Estimated by a model fitted to DFT

compound & method & remark & work of separation per unit area [J m-2] \\
\hline
P4/mbm V3B2(201) on P4/mmm NbIr(110) & ML-estimated r2SCAN+rVV10 & - & 5.42 \\
rock-salt InTe (100)/anti-Ruddlesden–Popper Ca$_{4}$Bi$_{2}$O (001) junction & ML-estimated r2SCAN+rVV10 & this method failed a lab check: work of separation & 0.48 \\
rutile IrO$_{2}$ (101)/hexagonal ZrB$_{2}$ (11$\bar{2}$0) junction & ML-estimated r2SCAN+rVV10 & - & 4.14 \\
hexagonal Pd$_{2}$Si (11$\bar{2}$1)/fcc Ni (100) junction & ML-estimated r2SCAN+rVV10 & - & 4.08 \\
cubic Mo$_{3}$Ga (100)/chalcopyrite CuBS$_{2}$ (101) junction & ML-estimated r2SCAN+rVV10 & this method failed a lab check: work of separation & 2.75 \\
monoclinic Ir$_{4}$Si$_{5}$ (001)/orthorhombic ZrGeTe$_{4}$ (010) junction & ML-estimated r2SCAN+rVV10 & this method failed a lab check: work of separation & 0.62 \\
tetragonal NbP (103)/δ-Ni$_{2}$Si (100) junction & ML-estimated r2SCAN+rVV10 & - & 3.46 \\
cubic Ba$_{3}$SnO (100)/cubic Nb$_{3}$Sn (110) junction & ML-estimated r2SCAN+rVV10 & - & 2.09 \\